Estimated by a model fitted to DFT

Q: What does ML-r2SCAN+rVV10 give for Pm-3m YZn(110) on Fm-3m NdSe(100)?
A: The work of separation W_sep is 1.3 J m-2.

Q: What does ML-r2SCAN+rVV10 give for P4/mmm MnPt(110) on P-3m1 TiTe2(0001)?
A: The work of separation W_sep is 1.35 J m-2.